Machine-learning estimates, not calculations

At the ML-predicted r2SCAN level, Bi_C with a neighbouring V_C in the -1 charge state in 3C-SiC shows a migration barrier of 5.22 eV.

According to ML-HSE06, a complex of yttrium replacing a hafnium atom and a Li_i interstitial in monoclinic HfO2 (P21/c) has a pair binding energy at total charge +1 of 0.13 eV.

According to estimated HSE06, the S interstitial in charge state 0 in ZrO2 (P21/c) (monoclinic) has a kinetic barrier to long-range diffusion of 1.89 eV.

At the estimated HSE06 level, a complex of a chlorine atom at an interstitial site and a Fe_i interstitial in wurtzite BeO shows an energy released by the reaction Cl_i(0) + Fe_i(0) → Cl_i–Fe_i(0) of 1.71 eV.

At the ML-HSE06 level, the 1NN complex of a single O vacancy with an extra Cu atom between lattice sites in bixbyite In2O3 (Ia-3) (remark: shallow levels aren't counted) shows a transition level below conduction band (+4/+3) of 1.95 eV.

At the surrogate HSE06 level, Mg at a site normally held by Ge with a single S atom replacing O as its nearest neighbour in alpha-quartz GeO2 (P3121) (remark: shallow levels aren't counted) shows a -1/-2 level, VBM-referenced of 3.81 eV.

According to ML-predicted HSE06, the nearest-neighbour configuration of C substituting for O and the Be_Al substitutional defect in rhombohedral LaAlO3 has a binding energy (positive if they attract) (Be_Al(-1) + C_O(+2) → Be_Al–C_O(+1)) of 1.47 eV.

At the surrogate HSE06 level, Zn substituting for Y directly beside the Zn-on-Y substitution in bixbyite Y2O3 (remark: shallow levels aren't counted) shows a 0/-1 level below the conduction band minimum of 4.09 eV.

At the estimated HSE06 level, a nearest-neighbor pair of tungsten in place of one gallium atom and substitutional indium on the gallium sublattice in zinc-blende GaAs (F-43m) shows an energy lowering upon pairing, In_Ga(0) + W_Ga(+2) → In_Ga–W_Ga(+2) of 0 eV.

At the surrogate HSE06 level, Te on Si's site next to interstitial Na in diamond cubic Si (Fd-3m) shows a Fermi-level-dependent binding energy at mid-gap of -0.2 eV.

At the estimated r2SCAN level, Sb_int carrying total charge +3 in bulk 2H-MoS2 shows a kinetic barrier to long-range diffusion of 1.52 eV.

According to ML-predicted HSE06, a Se atom occupying a N site beside Sc in place of one Si atom in Si2N2O (Cmc21) (remark: shallow levels aren't counted) has a 0/-2 ionization level above the VBM of 5.6 eV.

According to ML-predicted r2SCAN, migration of interstitial As in Al2O3 (R-3c) (corundum, charge +3) has a long-range migration barrier of 3.07 eV.

According to ML-predicted HSE06, the Mg_Zn substitutional defect next to Te at a site normally held by S in zinc-blende ZnS (F-43m) has a binding energy (positive if they attract) (Mg_Zn(0) + Te_S(+1) → Mg_Zn–Te_S(+1)) of 0.09 eV.

At the ML-predicted r2SCAN level, the +3 state of the Cl_P-V_P pair in InP (zinc-blende) shows a hopping barrier for long-range diffusion of 2.23 eV.

At the estimated HSE06 level, the first-neighbour pair formed by O at an interstitial site and C occupying one O site in A-La2O3 (remark: shallow levels aren't counted) shows a ε(0/-2) − E_V of 3.59 eV.